According to ML-r2SCAN on a learned potential's paths, Mn<sub>i</sub> diffusion in SnMn<sub>6</sub> (C2/m) (path: the easiest) has a diffusion barrier of 0.43 eV.
At the ML-r2SCAN+rVV10 with HSE06 band edges level, the point defect S<sub>Bi</sub> in InBiLi<sub>2</sub>S<sub>4</sub> (P2/c) (remark: further charges may be stable) shows a (1+/0) level relative to the valence band maximum of 0.65 eV.